Properties predicted by machine learning for possibly hypothetical materials

When nitrogen-site oxygen in Ga7InN8 [Cm] is calculated with ML-DFT-HSE06 (remark: further charges may be stable), the transition level above valence band (+1/0) is 2.71 eV. When oxygen-site lithium in BaSeO4 [P2_1/c] is calculated with ML-DFT-HSE06 (remark: further charges may be stable), the transition level above valence band (+1/0) is 3.47 eV.